Surrogate-model predictions

crystal & space group & system & functional & remark & result \\
\hline
monoclinic HfO2 & P21/c & Ti substituting for Hf paired with a Na atom at an interstitial site & ML-HSE06 & shallow levels aren't counted & energy of the +1/0 transition above the valence band top 3.37 eV \\
α-Al2O3 & R-3c & Si_Al-Cu_i pair & ML-HSE06 & shallow levels aren't counted & thermodynamic 0/-2 level above the valence band 7.22 eV \\
monoclinic ZrO2 & - & substitutional C on the O site paired with the Zn-on-Zr substitution at nearest-neighbour distance & estimated HSE06 & shallow levels aren't counted & ε(+4/+2) above the valence band maximum 2.54 eV \\
silicon & - & Pd on Si's site next to Pt on Si's site & estimated HSE06 & shallow levels aren't counted & transition level above valence band (+2/+1) 0.06 eV \\
4H-SiC & P63mc & F on Si's site next to Ti on Si's site & estimated HSE06 & shallow levels aren't counted & (+3/+2) level measured from the valence band maximum 0.28 eV \\
α-quartz SiO2 & - & Cu_i-O_i complex & surrogate HSE06 & shallow levels aren't counted & energy of the +2/+1 transition above the valence band top 0.74 eV \\
wurtzite AlN & - & vacant Al site beside a vacant Al site & surrogate HSE06 & shallow levels aren't counted & transition level for +2/+1 relative to the VBM 0.71 eV \\